# Output of a DFT surrogate for real and hypothetical materials (not calculations)

Sn (space group I41/amd), dilute Ru solute by ML-r2SCAN meta-GGA -> solution energy relative to the elemental solute 0.96 eV
GdGaO3 (space group P63cm), neutral O vacancy, O-rich by ML-r2SCAN meta-GGA -> energy of formation 4.92 eV
monoclinic Fr2ThO3 (space group C2/m) by ML-r2SCAN meta-GGA -> effective mass of electrons 0.43 mₑ
orthorhombic TlAg47S24 (space group Amm2) by ML-r2SCAN meta-GGA -> shear modulus μ 10.2 GPa
orthorhombic Cs3VTe4 (space group Pnma), temperature: 300 by ML-r²SCAN+rVV10 -> direction-averaged phonon thermal conductivity of the isotopically pure crystal at room temperature from the Boltzmann transport equation with r2SCAN 0.240 W m⁻¹ K⁻¹
orthorhombic Er2ZnS4 (space group Pnma), substitutional Sr impurity at the Er site by an ML model of the study of a defect (r²SCAN, against HSE06's band edges) (remark: further charges may be stable) -> mid-gap defect formation energy in the most favourable chemical-potential limit 0.31 eV
orthorhombic YF3 (101) grown on orthorhombic YF3 (010) by ML-r²SCAN+rVV10 with HSE06 band edges -> valence band offset E_v(film) − E_v(substrate) -0.18 eV
amorphous Zr0.51Ba0.39Al0.1O0.95N0.407 by ML-r²SCAN+rVV10 (remark: a learned potential made the glass) -> Young's modulus 74 GPa
tetragonal CaAcNiN2 (space group I4/m) by ML-r2SCAN meta-GGA -> ΔH_f -0.93 eV/atom
amorphous Al60Si23La17 oxide by ML-r2SCAN meta-GGA (remark: a learned potential made the glass) -> energy of formation (E_form) -3.20 eV/atom
rhombohedral Zr30AlIn18Si5 (space group R-3m) by ML-r2SCAN meta-GGA -> ΔH_f -0.53 eV/atom
monoclinic RhGeS (space group P21/c), Ge vacancy by ML-HSE06 hybrid DFT (remark: further charges may be stable) -> acceptor level (0/−) above E_v 0.46 eV
rhombohedral Y2Mg2In (space group R-3m) by ML-r2SCAN meta-GGA -> free-carrier plasma frequency 3.31 eV
GaFeTiO6 (space group P312) by ML-r2SCAN meta-GGA -> B_0 215 GPa
Cd2ZnNpS6 (space group R-3) by ML-r²SCAN+U -> valence-band hole effective mass 1.64 mₑ
orthorhombic PtGe (011)/tetragonal Cu2CdSiTe4 (103) by ML-r²SCAN+rVV10 with HSE06 band edges (remark: this method failed a lab check) -> Φ_Bn 0.70 eV
orthorhombic BaHfSe2S (space group Pnma), Se vacancy by ML-HSE06 hybrid DFT (remark: further charges may be stable) -> acceptor level (0/−) above E_v 1.90 eV
amorphous Fe67B25W5Co3 by ML-r2SCAN meta-GGA (remark: a learned potential made the glass) -> formation energy relative to the pure elements 0.04 eV/atom
fluorite-type ThO2 (110)–RuAl (110) interface by ML-r²SCAN+rVV10 with HSE06 band edges -> Φ_Bn 2.94 eV
tetragonal Ni6InSi(112) slab (space group P4/mmm) by ML-r2SCAN meta-GGA -> work function Φ 4.74 eV
orthorhombic Bi2TeS2(010) slab (space group Pnma) by ML-r²SCAN+D4 -> ionization potential (IP) 5.45 eV
bilayer of OsNI by ML-r²SCAN+rVV10 (remark: this method failed a lab check) -> work of separation 0.320 J/m²
amorphous Ti51N34In15 by ML-r2SCAN meta-GGA (remark: a learned potential made the glass; the modulus is about 15% above a fully relaxed glass's) -> Young's modulus 147 GPa
Sc2H6CoN8Se4 (space group C2) by ML-r²SCAN+rVV10 -> shear modulus μ 13.1 GPa
hexagonal Zn4N (space group P-6m2) by ML-r²SCAN+rVV10 -> predicted band gap 0.00 eV
cubic Fe2PtGe (space group F-43m) by ML-r2SCAN meta-GGA -> free-carrier plasma frequency 5.82 eV
Sc4AlPd2Pt (space group Fm-3m) by ML-r2SCAN meta-GGA -> average linear thermal expansion coefficient at room temperature 12.3 ×10⁻⁶ K⁻¹
W(110) on LaScO3(010) (orthorhombic perovskite structure) by ML-r²SCAN+rVV10 with HSE06 band edges -> Φ_Bn 2.29 eV
monoclinic C19H12CoN4O4 (space group Cc) by ML-r²SCAN+rVV10 -> predicted band gap 1.47 eV
tetragonal CdZnGe2P4 (space group I-4), substitutional Ni impurity at the Ge site by an ML model of the study of a defect (r²SCAN, against HSE06's band edges) (remark: further charges may be stable) -> mid-gap defect formation energy in the most favourable chemical-potential limit 1.64 eV
amorphous Sb19Ge21S50Se10 by ML-r2SCAN meta-GGA (remark: a learned potential made the glass) -> zero-frequency dielectric constant 12.2
monoclinic Na4NpTcCl12 (space group P21) by ML-r²SCAN+rVV10 and HSE06 -> high-frequency relative permittivity 3.04